compound & method & remark & predicted Tauc gap energy E$_T$ [eV] \\
\hline
non-crystalline Hf-Zr-Si-O (cation ratio Hf:Zr:Si = 56:31:13) & ML-r²SCAN with HSE06's shift & a learned potential made the glass; this method failed a lab check & 5.36 \\
non-crystalline zirconium tellurium zinc hafnium oxide (Zr$_{0.4}$Te$_{0.27}$Zn$_{0.24}$Hf$_{0.09}$O$_{1.76}$) & ML-r²SCAN with HSE06's shift & a learned potential made the glass; this method failed a lab check & 4.11 \\